At the ML-HSE06 with spin–orbit coupling level, GaAs₁₋ₓSbₓ (x = 0.3125)/InₓAl₁₋ₓAs (x = 0.5625), strained to AlAs (001) (remark: this method failed a lab check) shows an electron barrier from the first layer into the second of 0.0 eV.

According to ML-DFT-r2SCAN, monoclinic lanthanum magnesium beryllium boride (LaMg₃BeB₂₇) (Cm) has a shear modulus of 150 GPa.